Al2Ni12Pd5Se20 (F-43m) by ML-HSE06 hybrid DFT → estimated band gap 0.00 eV
a-HfO2 covered by crystalline Ru3Pt, interfacial oxygen 2 nm⁻² by ML-r2SCAN meta-GGA (remark: a learned potential made the glass) → unrelaxed work of separation 1.68 J/m²
K2Cr2NpS6(20-1) surface (C2/m) by ML-r2SCAN meta-GGA → ionization potential 3.80 eV
amorphous Fe-Co-B alloy (29 at.% Co and 19 at.% B, balance Fe) by ML-r2SCAN meta-GGA (remark: a learned potential made the glass) → density 7.71 g/cm³
In0.5Al0.25Ga0.25As/MgS0.25Se0.75 on GaAs(001) by ML-HSE06+SOC (remark: this method failed a lab check) → hole barrier from the first layer into the second 1.92 eV
In0.75Al0.25As/Zn0.5Cd0.5Se on In0.125Al0.875As(001) by ML-HSE06+SOC (remark: this method failed a lab check) → electron barrier from the first layer into the second -0.04 eV
corundum-type In2O3(11−20)–Fe(110) interface by ML-r²SCAN+rVV10 with HSE06 band edges → electron barrier -0.68 eV
a-Al0.8Si0.2O0.64N0.64 in contact with GaN by ML-r²SCAN with hybrid band edges (remark: a learned potential made the glass; this method failed a lab check) → electron barrier 2.05 eV
Ba3EuCl2O3 (R3m), migration of the Cl interstitial, path: the easiest by ML-r²SCAN+rVV10 on a learned potential's paths → migration barrier 0.77 eV
Cu2HgGeS4 (Pmn21), Pr substituting for Hg (PrHg), at the chemical potential limit most favorable to the defect by ML-r²SCAN with HSE06 band edges (remark: further charges may be stable) → formation energy with Fermi level in mid gap 1.23 eV
a-Hf-Nb-Si-O (cation ratio Hf:Nb:Si = 78:18:4) by ML-r²SCAN+rVV10 (remark: a learned potential made the glass) → density 8.23 g/cm³
Li deposited on 3C-SiC(110) by ML-r2SCAN meta-GGA → interface energy 1.25 J/m²